Bi9Cl2O12F (space group R3m) by ML-r²SCAN (remark: without LO-TO splitting) => maximum zone-center phonon frequency (no LO-TO splitting) 631 cm^-1
trigonal Pd3P2S8 (0001) covered by orthorhombic IrSi (011) by ML-r2SCAN+rVV10 (remark: this method failed a lab check) => W_sep 0.53 J/m^2
ordered Se0.5S1.5Cd (space group Cc), Va_S^×, in the sulfur-rich limit by ML-HSE06 => defect formation enthalpy ΔH_f 1.04 eV
ScTi2N3 (space group Pnnm) by ML-r²SCAN => electrical resistivity at 300 K 31.8 μΩ·cm
LaAlO3/Y0.5La0.5ScO3 heterojunction on a (001) PbTiO3 substrate by an ML model of a dielectric-dependent hybrid+SOC (remark: this method failed a lab check) => electron barrier from LaAlO3 into La0.5Y0.5ScO3 0.84 eV
Cs2NaFeF6 (space group R-3m), (01-12) facet by ML-r2SCAN+U => E_vac − E_VBM 5.90 eV
Sn7Mo24Pt (space group Fm-3m) by ML-r²SCAN => G 106 GPa
RbSrNi10P4 (space group P-42m), (112) surface by ML-r²SCAN => surface energy per unit area 1.07 J/m^2
In0.25Ga0.75As0.1875Sb0.8125/In0.125Al0.6875Ga0.1875Sb heterojunction on a (110) GaSb substrate by ML-HSE06+SOC (remark: this method failed a lab check) => electron barrier from In0.25Ga0.75As0.1875Sb0.8125 into In0.125Al0.6875Ga0.1875Sb 0.72 eV
Er2Ti4O11 (space group C2/c) by ML-r²SCAN => ε_inf 4.95
AgAlSeS (space group Cc), Mg_Al by ML-HSE06 (remark: further charges may be stable) => (0/-) level relative to the valence band maximum 0.18 eV
ZrBeGe (space group P63/mmc) by ML-r²SCAN => electrical resistivity at 300 K 15.3 μΩ·cm
Ag2MgSnCl6 (space group R3) by ML-r²SCAN => E_f -1.24 eV/atom
Rb2AgI3 (space group R-3) by ML-r2SCAN+rVV10 => E_f -1.21 eV/atom
La3SnO2 (space group I4/mmm), (1 0 1) facet by ML-r²SCAN => work function 2.49 eV
AgMnLiO4 (space group Imma) by ML-r2SCAN+U => G 43.2 GPa
Y3SiP4 (space group P63/mmc) by ML-r2SCAN+rVV10 => E_f -1.38 eV/atom
PbFCl-type LaSF, T/K = 300 by ML-r²SCAN => lattice thermal conductivity without isotope scattering 4.9 W/m·K
cubic SrF2 (110)/rhombohedral Al2O3 (01-12) heterointerface, lattice match 3 by ML-r2SCAN+rVV10 with HSE06 band edges => hole barrier from SrF2 into Al2O3 -2.55 eV
MgAl2S4 (space group I-4), (1 0 0) facet, from the bulk band edges by ML-HSE06 => E_vac − E_VBM 8.38 eV
ordered Zn0.5Hg0.5O (space group Pmn21) by ML-r2SCAN+rVV10 => E_f -0.94 eV/atom
CsHf2V3O12 (space group P213), at 300 K by ML-r²SCAN => lattice thermal conductivity without isotope scattering 0.94 W/m·K
AlAs0.625P0.375/Al0.375Ga0.625As0.5625Sb0.4375 on GaAs(001) by ML-HSE06+SOC (remark: this method failed a lab check) => hole barrier from AlAs0.625P0.375 into Al0.375Ga0.625As0.5625Sb0.4375 -1.16 eV
SnZnGe (space group P63/mmc) by ML-r²SCAN => G 23.1 GPa